Estimates, from a fitted model

ML-estimated bandgap [electron volts]
ordered Ti₀.₅Zr₀.₅GeO₄: 3.99
AgAs₀.₅Bi₀.₅S₂: 1.46
Pb0.5Ca0.001CO3.499: 3.04
K₂In₃AgTe₆: 1.27
SiBi2Ir3O11: 1.09
CdGa₄P₄S: 2.25
Co₀.₀₄Sn₀.₉₆S₂: 2.05
RuAs₂O₇ (P2₁/c): 1.80
Ni₂.₉₇Mg₀.₀₃N₂O₈: 3.35
La2CdS3.98O0.02: 2.58
ZrTi₂NbBiO₁₀: 3.00
Tl₂CaCr₂O₈: 2.19
Na₀.₉₂Rb₀.₀₈CrO₂: 3.14
As₂Se₁.₆S₀.₄O₉: 4.39
Mg3O24Sb8Sr: 3.90
SbS₀.₉₅O₀.₀₅: 1.25
SrAsF7: 6.98
SnBi₄O₇: 2.60
TlAgTe₀.₈Se₀.₂: 0.57
N₀.₉Te₀.₁ (P6₃/mmc): 3.58
Co0.85Mg0.15AuO2: 1.07
Y2ScO2F5: 7.14
MoSe₂O₆: 2.99
BaAg₂GeS₀.₀₈Se₃.₉₂: 1.56
CuGaF₄: 3.92
YbV₂BiS₈: 0.68
InSb₀.₁₉As₀.₈₁: 0.22
RuIr₀.₁As₀.₉S: 1.10
Na₂Sn₃Si₃O₉F₂: 3.95
LiNdGa4Se8: 2.42
In1.92Bi0.08Se3: 1.68
K₂Y₂Tl₂SnSe₇: 1.71